Pt6AlSn (space group Fm-3m) by ML-DFT (r2SCAN) => plasma frequency 2.97 eV
YPd4ZnAl2 (space group R-3m) by ML-DFT (r2SCAN) => plasma frequency 5.63 eV
Sr3Mg3CuZnPd (space group P-6) by ML-DFT (r2SCAN) => plasma frequency 3.68 eV
Y9MgSc2Co2Rh4 (space group P2) by ML-DFT (r2SCAN) => plasma frequency 1.89 eV